monoclinic Fe2 K1 S2 Se2 Tl1 in P2, no. 3 was studied in ML-r2SCAN meta-GGA, where its predicted E$_{g}$ equals 1.16 eV.